Neither calculated nor measured, every value below is a machine-learned model's estimate of what the named method would find. Some random noise has been added.

The table lists the estimated r2SCAN interface segregation energy for an extra Zn atom between lattice sites at the interface between amorphous Al0.8Y0.2O1.5 and Ge(001) (remark: an idealized interface; a learned potential made the glass) as -2.3 eV.
Here the incremental binding energy (separate cluster and interstitial minus the combined complex, all neutral) for interstitial B trapped by a vacancy with three Te on neighbouring lattice sites in silicon is given by estimated HSE06 as 1.6 eV.
The estimated r2SCAN+rVV10 result for the work of separation (relaxed separated slabs minus the joined interface, per unit area, with the impurity on its preferred side) of matlockite-type BiOCl(001) coated with Pt(001), with 1.2e15 atoms/cm² of O at the boundary (remark: this method failed a lab check: a work of adhesion's change between two substrates) is 0.40 J/m².
The estimated r2SCAN number for the interfacial segregation energy (energy at the preferred interface site, taking the semiconductor interior as zero) of Se on the Ge sublattice at the interface of Ge(111) with an overlayer of Ni2Si (remark: an idealized interface) is -1.7 eV.
The estimated r2SCAN result for the interfacial work of separation of Pd(001) deposited over 8.5 atoms of F per square nanometre on TiO2(110) (rutile structure) (remark: not checked against measurements) is about 1.18 J/m².
For Cu at an interstitial site at the amorphous SnO2/Si(001) interface (remark: an idealized interface; a learned potential made the glass), we find the estimated r2SCAN interfacial segregation energy (energy at the preferred interface site, taking the semiconductor interior as zero) to be -0.6 eV.
At the estimated r2SCAN level, the interface segregation energy for an extra Na atom between lattice sites sitting between the Sr film and the Si(001) surface (remark: an idealized interface) is -0.7 eV.
In the estimated HSE06 description of a pair of adjacent defects in AlN (P63mc) comprising W substituting for Al and Sc at an interstitial site, the pairing energy (isolated neutral defects minus neutral pair, positive if bound) is about 0.0 eV.
When S at an interstitial site held at a vacancy whose nearest neighbours include three Se in silicon is treated with estimated HSE06, the trapping energy (energy released when the neutral cluster binds one more neutral interstitial) is 1.9 eV.
Property: pairing energy (isolated neutral defects minus neutral pair, positive if bound); system: the nearest-neighbour pair of the S_i defect and the Pd_Si substitutional defect in Si (Fd-3m); estimated HSE06 value: about 1.7 eV.
